{"formula": "bilayer PtTe", "xc": "ML-r2SCAN+rVV10", "remark": "this method failed a lab check", "ideal work of separation [J/m^2]": 0.712}
{"formula": "bilayer Hf3Se2", "xc": "ML-r2SCAN+rVV10", "remark": "this method failed a lab check", "ideal work of separation [J/m^2]": 0.502}
{"formula": "stack of two LiGaNb4O12 monolayers", "xc": "ML-r2SCAN+rVV10", "remark": "this method failed a lab check", "ideal work of separation [J/m^2]": 0.447}
{"formula": "stack of two LiFeI4 monolayers", "xc": "ML-r2SCAN+rVV10", "remark": "this method failed a lab check", "ideal work of separation [J/m^2]": 0.206}
{"formula": "stack of two TcO2 monolayers", "xc": "ML-r2SCAN+rVV10", "remark": "this method failed a lab check", "ideal work of separation [J/m^2]": 0.418}
{"formula": "bilayer Li2TeO3", "xc": "ML-r2SCAN+rVV10", "remark": "this method failed a lab check", "ideal work of separation [J/m^2]": 0.274}
{"formula": "stack of two CrAgTe4 monolayers", "xc": "ML-r2SCAN+rVV10", "remark": "this method failed a lab check", "ideal work of separation [J/m^2]": 0.429}
{"formula": "stack of two SnP2S6 monolayers", "xc": "ML-r2SCAN+rVV10", "remark": "this method failed a lab check", "ideal work of separation [J/m^2]": 0.245}
{"formula": "stack of two Ta2S3 monolayers", "xc": "ML-r2SCAN+rVV10", "remark": "this method failed a lab check", "ideal work of separation [J/m^2]": 0.368}
{"formula": "stack of two ScSiP2S6 monolayers", "xc": "ML-r2SCAN+rVV10", "remark": "this method failed a lab check", "ideal work of separation [J/m^2]": 0.234}
{"formula": "bilayer VCl2", "xc": "ML-r2SCAN+rVV10", "remark": "this method failed a lab check", "ideal work of separation [J/m^2]": 0.203}
{"formula": "stack of two NbSBr2 monolayers", "xc": "ML-r2SCAN+rVV10", "remark": "this method failed a lab check", "ideal work of separation [J/m^2]": 0.236}